# Machine-learning estimates for possibly hypothetical materials (not calculations)

ML-r2SCAN+rVV10 with HSE06 band edges gives the Na(110)/TiO$_{2}$(101) (anatase structure) interface an E$_{c}$ − E$_{F}$ at the interface of -0.08 eV. ML-r2SCAN with HSE06 band edges predicts that Ga$_{2}$AsP(001) with a ScAl$_{3}$ overlayer (remark: this method failed a lab check) has an E$_{c}$ − E$_{F}$ at the interface of 0.81 eV. ML-r2SCAN+rVV10 gives Ba$_{3}$TlAs$_{3}$ [Pnma] an effective mass of electrons of 0.40 m_e. ML-r²SCAN predicts that melilite-type Ba$_{2}$ZnGe$_{2}$O$_{7}$ has an effective mass of electrons of 0.41 m_e.